Surrogate-model predictions for possibly hypothetical materials

Formula; Symmetry; Theory; Total DOS at the Fermi energy [per eV per atom]
Y₃Zn₂Sn₇; Cmmm; ML-r²SCAN; 0.349
Sr₂Cu₁₂Zn₅; R3̄m; ML-r²SCAN; 0.369
LaScRuSi₂; C222₁; ML-r²SCAN; 0.467
Y₃Ag₂Si₄; C2/m; ML-r²SCAN; 0.372